Estimated by a model fitted to DFT

- Cmcm VB(010) on P-3m1 La2O2Se(0001): estimated r2SCAN+rVV10 (remark: this method failed a lab check: work of separation) work of separation 1.8 J/m²
- tetragonal Y2BiO2(001)/tetragonal YSi2(101) interface: estimated r2SCAN+rVV10 work of separation 2.2 J/m²
- tetragonal CuAl2(211)/rhombohedral RbErS2(10-14) interface: estimated r2SCAN+rVV10 (remark: this method failed a lab check: work of separation) work of separation 0.9 J/m²
- monoclinic NbSe3(001)/cubic HfC(100) interface: estimated r2SCAN+rVV10 work of separation 0.8 J/m²
- trigonal MgBr2(0001)/cubic AlP(100) interface: estimated r2SCAN+rVV10 work of separation 0.2 J/m²
- cubic Cu3Au(100)/monoclinic Hf2Te(001) interface: estimated r2SCAN+rVV10 work of separation 1.9 J/m²
- cubic YP(100)/orthorhombic YCuS2(100) interface: estimated r2SCAN+rVV10 (remark: this method failed a lab check: work of separation) work of separation 0.9 J/m²
- cubic PtSn2(110)/stannite-type Cu2CdSnTe4(001) interface: estimated r2SCAN+rVV10 (remark: this method failed a lab check: work of separation) work of separation 0.7 J/m²
- orthorhombic Ta5B6(010)/tetragonal NbRu(101) interface: estimated r2SCAN+rVV10 work of separation 6 J/m²
- P42/mnm CoGa3(001) on Pbcn Rh2S3(100): estimated r2SCAN+rVV10 (remark: this method failed a lab check: work of separation) work of separation 2.2 J/m²
- tetragonal TiAl3(101)/cubic Li2Te(110) interface: estimated r2SCAN+rVV10 (remark: this method failed a lab check: work of separation) work of separation 0.9 J/m²
- Pm-3m HoRh(110) on P6/mmm VB2(10-11): estimated r2SCAN+rVV10 work of separation 3.3 J/m²
- Al3Sc(111) on Al2O3(100) (β-gallia structure): estimated r2SCAN+rVV10 (remark: this method failed a lab check: a work of adhesion's change between two substrates) work of separation 0.4 J/m²
- Fm-3m HoTe(100) on F-43m ZnSe(110): estimated r2SCAN+rVV10 (remark: this method failed a lab check: work of separation) work of separation 0.6 J/m²
- cubic HfRu(110)/hexagonal Ta2GaC(0001) interface: estimated r2SCAN+rVV10 work of separation 4.8 J/m²
- hexagonal InGaO3(0001)/tetragonal BaMoO4(101) interface: estimated r2SCAN+rVV10 work of separation 0.6 J/m²